Approximate values from a learned model for possibly hypothetical materials (not simulated directly).

We ran ML-HSE06 with spin–orbit coupling on AlP0.9375Sb0.0625/GaAs0.5625P0.4375 on Zn0.625Cd0.375Se(001) (remark: this method failed a lab check) and found that its valence band offset (AlP0.9375Sb0.0625 relative to GaAs0.5625P0.4375) is -0.51 eV. When Cu2LaO4(2 1 1) in I41/a, no. 88 (from the bulk band edges) is calculated with ML-r2SCAN, the IP is 4.80 eV. We ran an ML model of the study of a defect (r2SCAN, against HSE06's band edges, with one trapped carrier's self-interaction removed) on Ti-site Al in NaNdO12Pb2Ti4 in Pm, no. 6 (remark: further charges may be stable) and found that its defect formation enthalpy at mid-gap E_F under the growth conditions most favourable to the defect is -0.02 eV. When SeSn(0 0 1) in Pnma, no. 62 (from the bulk band edges) is calculated with ML-HSE06, the IP is 4.82 eV. When an interstitial H atom in CuHf2LaN4 in Cmcm, no. 63 (under the most favorable growth conditions for the defect) is calculated with ML-r2SCAN with HSE06 band edges (remark: further charges may be stable), the defect formation energy E^f for a mid-gap Fermi level is 0.92 eV. We ran ML-r2SCAN+rVV10 with HSE06 band edges on the ML GeSe/WSi2(110) interface (remark: this method failed a lab check) and found that its Schottky barrier to the conduction band is 0.77 eV. When the TaW/Al2O3 interface is calculated with ML-r2SCAN (remark: a learned potential made the glass; this method failed a lab check), the effective gate work function φ_m,eff is 3.93 eV. We ran ML-r2SCAN, quasi-harmonic to first order on LaRh2P2 in P4/nmm and found that its r²SCAN orientation-averaged coefficient of linear thermal expansion at room temperature is 10.8 ×10⁻⁶ K⁻¹. When C13H8N3O7Re in Fmm2, no. 42 is calculated with ML-r2SCAN+rVV10, the m_e* is 6.4 mₑ. When Hg0.4375Mg0.5625Te/Cd0.1875Mg0.8125Te on Zn0.125Cd0.875Se(001) is calculated with ML-HSE06 with spin–orbit coupling (remark: this method failed a lab check), the valence band offset (Hg0.4375Mg0.5625Te relative to Cd0.1875Mg0.8125Te) is 0.45 eV. When the SrTl(100)/CuS2(100) interface is calculated with ML-r2SCAN+rVV10 (remark: this method failed a lab check), the work of separation is 2.67 J/m^2. When the Sr4As2O(110)/cubic CuI(100) interface is calculated with ML-r2SCAN+rVV10 (remark: this method failed a lab check), the work of separation is 0.92 J/m^2. We ran ML-HSE06 with spin–orbit coupling on In0.25Al0.75As0.625P0.375/Al0.25Ga0.75As0.1875Sb0.8125 (substrate: InP(001)) (remark: this method failed a lab check) and found that its conduction band offset (Al0.25Ga0.75As0.1875Sb0.8125 relative to In0.25Al0.75As0.625P0.375) is 0.31 eV. We ran an ML model of a dielectric-dependent hybrid with spin–orbit coupling on Ca0.5Pb0.5Zr0.25Ti0.75O3/CaHfO3 on KNbO3(001) (remark: this method failed a lab check) and found that its valence band offset (Ca0.5Pb0.5Zr0.25Ti0.75O3 relative to CaHfO3) is 1.60 eV. When melt-quenched amorphous (Al0.67La0.33)2O3 is calculated with ML-r2SCAN with HSE06's shift (remark: a learned potential made the glass; this method failed a lab check), the predicted optical band gap (Tauc) is 5.97 eV. When B4Ba2Ir3Zn2 in I4mm, no. 107 is calculated with ML-r2SCAN, the modulus of rigidity is 49 GPa.